Surrogate-model predictions

At the ML-HSE06 level, Al replacing a Si atom next to Be at a Si site in β-Si3N4 (remark: shallow levels aren't counted) shows a thermodynamic charge transition level (-1/-2) from the valence band of 1.47 eV.

At the estimated HSE06 level, a Ga_Si substitution next to a Cl interstitial in 4H-SiC (P63mc) shows a binding energy (positive if they attract) (Fermi level at the conduction band's bottom) of -0.14 eV.

At the ML-estimated HSE06 level, interstitial fluorine beside a F_i interstitial in wurtzite ZnO shows a neutral binding energy of 1.67 eV.

At the ML-predicted HSE06 level, germanium in place of one zirconium atom next to a selenium atom occupying an oxygen site in zircon, ZrSiO4 shows a binding energy, neutral complex from neutral partners of 0.93 eV.